Estimates, from a fitted model

Columns: ML-estimated ΔH_f [eV per atom]; ML-estimated volume per atom [Å³]
Ga3HoO11PaV | -2.87 12.59